* Sr-Ni-Sn compound SrNiSn (space group C2/m): ML-r2SCAN reflectance at 650 nm 50.6 %
* Ta-Pd-Ga compound TaPdGa₂ (space group Cmcm): ML-r2SCAN reflectance at 650 nm 52.9 %
* Pt-Al compound Pt₅Al (space group P4/mmm): ML-r2SCAN reflectance at 650 nm 69.3 %
* Sr-Mn-Cu-In compound SrMnCuIn₅ (space group Imm2): ML-r2SCAN reflectance at 650 nm 66.3 %
* Zr-Al compound ZrAl₆ (space group P4/mmm): ML-r2SCAN reflectance at 650 nm 67.2 %
* Pt2Mg (space group P63/m): ML-r2SCAN reflectance at 650 nm 62.5 %
* Sr-Ga-Pt compound Sr₂Ga₁₂Pt₇ (space group P-6): ML-r2SCAN reflectance at 650 nm 60.9 %
* zirconium beryllium boride Zr₆BeB₁₁ (space group P-62m): ML-r2SCAN reflectance at 650 nm 49.2 %